Surrogate-model predictions

[ML-estimated r2SCAN+rVV10] P4/nmm SrHCl(001) on Cmcm AgCuS(010): separation work = 0.4 J/m^2
[ML-estimated r2SCAN+rVV10] Cmcm ScGe2(010) on I-42d CuInS2(110) (remark: this method failed a lab check: work of separation): separation work = 1.7 J/m^2
[ML-estimated r2SCAN+rVV10] VB(101) covered by Re(0001) (remark: this method has passed no lab check, and failed one on pairs that react): ideal work of separation (W_sep) = 4.8 J/m^2
[ML-estimated r2SCAN+rVV10] diamond-structured C(001) covered by Zr(0001) (remark: this method failed its lab check): ideal work of separation (W_sep) = 4.5 J/m^2
[ML-estimated r2SCAN+rVV10] I4/mmm In(101)/P4/mmm TiAl(001): separation work = 3 J/m^2
[ML-estimated r2SCAN+rVV10] Fe(110) on AlN(10−10) (wurtzite structure) (remark: this method failed its lab check): ideal work of separation (W_sep) = 2.5 J/m^2
[ML-estimated r2SCAN+rVV10] Fm-3m Li3Sb(110) on P21/c SrNb2O6(010): separation work = 1.1 J/m^2
[ML-estimated r2SCAN+rVV10] Cmcm ZrGe2(010)/I4/mmm Y2BiO2(001): separation work = 3.4 J/m^2
[ML-estimated r2SCAN+rVV10] Cmcm Pd3S(001)/I4/mcm CoSn2(110): separation work = 2.5 J/m^2
[ML-estimated r2SCAN+rVV10] Fm-3m PbSe(110)/Fd-3m La2Hf2O7(110): separation work = 0.5 J/m^2
[ML-estimated r2SCAN+rVV10] Cmc2_1 Sr2Nb2O7(010)/P-4m2 AlInAs2(112) [zincblende (110)]: separation work = 1 J/m^2
[ML-estimated r2SCAN+rVV10] I-4 Ni3P(110) on Pn-3m Cu2O(110) (remark: this method failed a lab check: work of separation): separation work = 2.1 J/m^2
[ML-estimated r2SCAN+rVV10] Cmc2_1 MoP2(010)/Pmmn Ag3Sn(100): separation work = 1.5 J/m^2
[ML-estimated r2SCAN+rVV10] I4/mcm Cr5B3(101) on Im-3m Li(110): separation work = 2.7 J/m^2
[ML-estimated r2SCAN+rVV10] P6_3/mmc NbSe2(0001)/R-3m Ba3As2O8(0001) (remark: this method failed a lab check: work of separation): separation work = 0.4 J/m^2
[ML-estimated r2SCAN+rVV10] P6_422 TaSi2(10-10)/Pm-3m ZrRu(100): separation work = 5.1 J/m^2
[ML-estimated r2SCAN+rVV10] Fm-3m NaH(100)/Cmcm Gd3NbO7(010): separation work = 0.6 J/m^2
[ML-estimated r2SCAN+rVV10] P4_2/mnm MoO2(101)/P4_2/mnm MnF2(101) (remark: this method failed a lab check: work of separation): separation work = 2.3 J/m^2
[ML-estimated r2SCAN+rVV10] I4/mmm Pa(110)/P6_3/mmc Nb2GaC(0001): separation work = 4.4 J/m^2
[ML-estimated r2SCAN+rVV10] Pnnm In4Te3(010) on P4/nmm AcOBr(001): separation work = 0.2 J/m^2
[ML-estimated r2SCAN+rVV10] I4/mmm MoSi2(001)/Pmc2_1 AlInN2(010) [wurtzite (10-10)] (remark: this method failed a lab check: work of separation): separation work = 2.8 J/m^2
[ML-estimated r2SCAN+rVV10] Ibam V6Si5(010)/P4/nmm InBi(102): separation work = 1.6 J/m^2
[ML-estimated r2SCAN+rVV10] Fm-3m AgCl(100)/Fm-3m KF(100): separation work = 0.4 J/m^2
[ML-estimated r2SCAN+rVV10] Im-3m Li(100)/P-3m1 CaMg2Bi2(0001) (remark: this method failed a lab check: work of separation): separation work = 1.1 J/m^2